Estimated by a model fitted to DFT

## monoclinic HfO2 in P21/c, vacancy of O next to interstitial Ni
ML-HSE06 results
remark: shallow levels aren't counted
(0/-) acceptor level above the valence band: 4.98 eV